| compound | symmetry | theory | B [GPa] |
|---|---|---|---|
| La16Pd8O33 | I-4 | ML-r2SCAN+U | 133 |